Estimates, from a fitted model

# ML-estimated lattice contribution to the thermal conductivity [W m⁻¹ K⁻¹]; ML-estimated thermal conductivity [W/m·K]; ML-estimated hardness H [GPa]; ML-estimated formation enthalpy [eV/at.]
GeBi3SbS7 is 0.71, 0.66, 1.33, -0.34
FeAs$_{2}$Te is 4.53, 4.85, 3.93, -0.21
Eu5Ga2Sn6 is 1.12, 4.15, 2.46, -0.70
Sr$_{5}$Ga$_{2}$Sb$_{6}$ is 0.96, 1.09, 2.51, -0.90
RuGe0.1Sb2Te0.9 is 1.33, 2.08, 3.39, -0.28
Al$_{6}$SbP$_{5}$ is 24.0, 16.4, 6.4, -0.69
OsGe2O is 6.3, 7.9, 7.4, -0.65
Ni0.995Cu0.005As2 is 10.9, 32.6, 7.2, -0.28
Ba$_{2}$GeTe$_{2}$S$_{2}$ is 0.70, 0.87, 1.92, -1.47
YAgSi is 5.2, 2.72, 4.82, -0.64
Mn$_{3}$Si$_{0.11}$P$_{0.89}$ is 5.4, 3.16, 7.2, -0.42
As$_{2}$Ir$_{3}$Ru$_{2}$ is 4.49, 8.8, 7.4, -0.21
CsAlTe$_{2}$ is 0.78, 1.03, 0.89, -1.01
CrGeS$_{3}$ is 6.2, 3.58, 3.38, -0.69
YP$_{2}$Ag is 3.70, 18.6, 4.00, -0.87
PrSiI is 2.86, 11.6, 2.35, -1.22
BaCu$_{2}$HgTe$_{4}$ is 0.60, 0.66, 1.29, -0.61
LiAl$_{0.6}$Ga$_{0.4}$Te$_{2}$ is 3.72, 3.40, 2.13, -0.78
AgCd0.7Zn0.3FeS3 is 1.55, 1.43, 1.85, -0.53
Sb2PRu (Im-3) is 5.5, 6.3, 7.2, -0.31
SrMg$_{2}$Bi$_{1.6}$Sb$_{0.4}$ is 3.62, 3.08, 2.11, -0.72
Y$_{2}$TeFe is 3.66, 2.39, 3.19, -0.79
Tm$_{0.99}$Dy$_{0.01}$Al$_{2}$ is 5.5, 17.8, 4.41, -0.52
Ba$_{0.92}$Fe$_{4}$As$_{0.2408}$Sb$_{11.7992}$ is 1.83, 1.78, 4.37, -0.21
La$_{26}$Pt$_{8}$In$_{9}$ is 1.52, 2.34, 2.80, -0.78
TaRhS is 6.3, 4.49, 6.9, -0.73
Cd0.995Ga0.005Se is 6.3, 6.5, 0.79, -0.73
Mn0.2Co1.8Si is 5.4, 8.3, 9.3, -0.46
Zn$_{0.3}$Cd$_{0.7}$SnAs$_{2}$ is 5.1, 3.53, 3.57, -0.18
AlSb$_{2}$Te is 3.05, 3.19, 2.07, -0.28
Al$_{0.5}$CuIn$_{0.5}$Te$_{2}$ is 4.28, 2.97, 2.24, -0.40
Ba(BeSb)$_{2}$ is 4.69, 3.88, 3.19, -0.49